Surrogate-model predictions

Within surrogate r2SCAN+rVV10, Fm-3m LaTe(100) on Fm-3m PbSe(110) (remark: this method failed a lab check: work of separation) is found to have a W_sep of 0.9 J/m^2. the YCu5(10-10) (P6/mmm)/BaZnO2(0001) (P3121) interface was studied in surrogate r2SCAN+rVV10 (remark: this method failed a lab check: work of separation), where its W_sep equals 1.82 J/m^2.